According to ML-r²SCAN+rVV10 with HSE06 band edges, a Br_Te center in tetragonal AlGaCu2Te4 (space group I-4, no. 82) (remark: further charges may be stable) has an E(+1/0) - E_VBM of 1.2 eV.

At the ML-hybrid DFT (HSE06) level, interstitial Si in GeSiSb (space group R-3m) (remark: further charges may be stable) shows an E(+1/0) - E_VBM of 0.1 eV.

At the ML-r²SCAN+rVV10 with HSE06 band edges level, a K_Te center in orthorhombic CuY2KTeSe3 (space group Cmcm, no. 63) (remark: further charges may be stable) shows an E(+1/0) - E_VBM of 1.1 eV.

According to ML-r²SCAN with HSE06 band edges, a Ba_Au center in orthorhombic CdAu2SiS4 (space group Pmn21, no. 31) (remark: further charges may be stable) has an E(+1/0) - E_VBM of 1.9 eV.

According to ML-r²SCAN with HSE06 band edges, a F_O center in tetragonal strontium magnesium molybdenum oxide (remark: further charges may be stable) has an E(+1/0) - E_VBM of 3.0 eV.

At the ML-hybrid DFT (HSE06) level, a Li_i center in triclinic discandium trisulfide (Sc2S3) (space group P-1, no. 2) (remark: further charges may be stable) shows an E(+1/0) - E_VBM of 2.2 eV.

At the ML-r²SCAN with HSE06 band edges level, Sr on Ag's site in Ag3NSeO3 (space group R3c) (remark: further charges may be stable) shows an E(+1/0) - E_VBM of 1.8 eV.

According to ML-hybrid DFT (HSE06), a Sb_Sn center in triclinic TiZr3Sn4O12 (space group P1, no. 1) (remark: further charges may be stable) has an E(+1/0) - E_VBM of 2.3 eV.

At the ML-hybrid DFT (HSE06) level, a V_N center in tetragonal InZn2PN4 (space group I-4, no. 82) (remark: further charges may be stable) shows an E(+1/0) - E_VBM of 2.3 eV.

According to ML-DD-RSH-CAM, an O_Te center in rhombohedral Bi3SbTe6 (space group R-3m, no. 166) (remark: further charges may be stable) has an E(+1/0) - E_VBM of 0.0 eV.

According to ML-hybrid DFT (HSE06), an Al_Mg center in tetragonal Ga2MgGeN4 (space group I-42m, no. 121) (remark: further charges may be stable) has an E(+1/0) - E_VBM of 3.5 eV.

According to ML-hybrid DFT (HSE06), F on O's site in NH4Y(C2O4)(SO4)·H2O (space group P21/c) (remark: further charges may be stable) has an E(+1/0) - E_VBM of 3.7 eV.

At the ML-hybrid DFT (HSE06) level, a N_i center in monoclinic VCd2N3 (space group C2/m, no. 12) (remark: further charges may be stable) shows an E(+1/0) - E_VBM of 1.0 eV.

At the ML-r²SCAN with HSE06 band edges level, a N_O center in scheelite-type calcium wolframate (remark: further charges may be stable) shows an E(+1/0) - E_VBM of 1.9 eV.

According to ML-r²SCAN+rVV10 with HSE06 band edges, a F_S center in cubic TaAg3S4 (space group P-43m, no. 215) (remark: further charges may be stable) has an E(+1/0) - E_VBM of 1.6 eV.

According to ML-r²SCAN with HSE06 band edges, a C_O center in monoclinic ScVO8Se2 (space group P21/c, no. 14) (remark: further charges may be stable) has an E(+1/0) - E_VBM of 2.2 eV.